Estimates, from a fitted model

# ML-estimated in-plane lattice constant [Å]; ML-estimated Debye temperature [kelvin]; ML-estimated formation enthalpy [eV/atom]
CsBaBr$_3$ (Pm$\bar{3}$m), 5.148 150 -2.42
Ti$_{0.864}$Tm$_{0.096}$V$_{0.21}$Cr$_{1.83}$ (Fd$\bar{3}$m), 8.83 460 -0.05
NaK$_3$O (Pm$\bar{3}$m), 5.957 170 -0.71
Dy$_2$NbS$_7$Ir (Fd$\bar{3}$m), 9.85 300 -1.49
MnTiTeO6 (P321), 5.294 480 -2.15
Mo$_3$MnNiO$_8$ (P6$_3$mc), 5.828 450 -1.91
YSb2BrN4 (P4/mmm), 5.396 270 -0.37
Rb2Si3SnS9 (P63/m), 9.00 240 -1.03
GdTeF (P4/nmm), 4.181 250 -2.83
Mn$_2$Cd$_2$O$_7$ (Fd$\bar{3}$m), 9.64 450 -1.52
H8NI5 (I41/a), 9.12 130 -0.36
CoAs$_{1.1}$P$_{1.9}$ (Im$\bar{3}$), 7.84 530 -0.37
CoCuSn (P63/mmc), 4.216 330 -0.04
AlMg$_4$N$_3$ (P6$_3$/mmc), 3.836 720 -1.00
Y$_2$Pd$_{1.9}$Pt$_{0.1}$Au (P4/mbm), 8.77 220 -0.90
Ti$_{2.07}$Al$_{2.898}$Ni$_{1.012}$Ge$_{0.02}$ (P6$_3$/mmc), 5.945 520 -0.55
CrS$_{0.9}$As$_{0.1}$ (P6$_3$/mmc), 5.669 360 -0.79
PdSn$_3$Y (I4mm), 5.270 210 -0.66
Sr$_2$TlFe$_{0.04}$Cu$_{0.96}$O$_{5.24}$ (P4/mmm), 3.994 340 -1.82
Ho$_3$O (Pm$\bar{3}$n), 5.489 240 -1.53
SrFeO2F (P63/mmc), 4.070 410 -2.76
PCd3Se4Br (P63mc), 7.77 170 -0.57
VTlMnO$_6$ (Fd$\bar{3}$m), 7.20 350 -1.79
Lu2Re3Si4 (P41212), 8.26 330 -0.65
ScRh2 (Fd-3m), 7.28 350 -0.65
Ti$_5$Ge$_{0.8}$Si$_{1.2}$Al (I4/mcm), 7.96 500 -0.65
Mg$_3$Ho (Pm$\bar{3}$m), 6.179 320 -0.11
HfCuKO$_6$ (P$\bar{3}$1c), 6.045 280 -1.63
PtLuC (P4$_2$/mmc), 3.788 270 -0.74
PdAuGd (P$\bar{6}$2m), 5.761 190 -0.83
PrSiRhO$_5$ (P3$_1$), 7.30 450 -2.71
MnIn2Fe (Fm-3m), 5.828 260 0.01